Crystal, Space group, System, Theory, Remark, Acceptor level (-1/0) above Ev [eV]
Y3BO6, Cmc21, O vacancy, ML-hybrid DFT (HSE06), further charges may be stable, 5.5
Ag2ZnSnTe4, I-4, N on Te's site, ML-DD-RSH-CAM, further charges may be stable, 0.0
orthorhombic BiLiPdTe3, #19, Bi_{Pd}, ML-DD-RSH-CAM, further charges may be stable, 0.6
Be2SnGeAs4, I-4, Li on Be's site, ML-hybrid DFT (HSE06), further charges may be stable, 0.0
rhombohedral B6Ba7HfO18, #148, Vac_{O}, ML-r2SCAN with HSE06 band edges, further charges may be stable, 5.5
orthorhombic ordered Hg0.5Zn0.5Se, #33, Se_{Hg}, ML-hybrid DFT (HSE06), further charges may be stable, 1.2
orthorhombic AsK, #19, Zn_{As}, ML-DD-RSH-CAM, further charges may be stable, 1.1
triclinic C7H10O5, #1, Co_{O}, ML-hybrid DFT (HSE06), further charges may be stable, 4.3
orthorhombic Ba2BiMgSb, #36, Ni_{Mg}, ML-hybrid DFT (HSE06), further charges may be stable, 0.5
monoclinic N2PtS2, #12, Si_{N}, ML-DD-RSH-CAM, further charges may be stable, 2.4
orthorhombic aluminum tetraoxycarbide (Al4CO4), #36, B_{C}, ML-r2SCAN with HSE06 band edges, further charges may be stable, 2.9
triclinic ruthenium tetraphosphide (RuP4), #2, O_{P}, ML-r2SCAN with HSE06 band edges, further charges may be stable, 1.4
orthorhombic B4HgMgS8, #33, F_{S}, ML-hybrid DFT (HSE06), further charges may be stable, 2.3
barium tungstate-II, -, H_{i}, ML-DD-RSH-CAM, further charges may be stable, 5.7
tetragonal strontium stannate (SrSnO3), #140, Sb_{Sn}, ML-r2SCAN with HSE06 band edges, further charges may be stable, 3.7
trigonal HfMgSc2Te6, #162, Hf_{Sc}, ML-DD-RSH-CAM, further charges may be stable, 1.1
2H epsilon-gallium selenide, -, I_{Se}, ML-hybrid DFT (HSE06), further charges may be stable, 1.4
monoclinic Lu2S5Si, #15, Lu_{i}, ML-hybrid DFT (HSE06), further charges may be stable, 3.3
orthorhombic CLa3O13Sc3Zr, #35, Fe_{Sc}, ML-r2SCAN with HSE06 band edges, further charges may be stable, 3.2
orthorhombic LuO6Y3, #36, Lu_{i}, ML-r2SCAN with HSE06 band edges, further charges may be stable, 5.2
Zn2TeSe, I-42d, interstitial Zn, ML-r2SCAN with HSE06 band edges, further charges may be stable, 2.2
tetragonal AgCuMnSe4Sn, #82, Te_{Sn}, ML-r2SCAN+rVV10 with HSE06 band edges, further charges may be stable, 1.0
CeNBr, P4/nmm, interstitial Ce, ML-DD-RSH-CAM, further charges may be stable, 2.5
monoclinic Ge2O6Si, #15, Ru_{Ge}, ML-DD-RSH-CAM, further charges may be stable, 6.4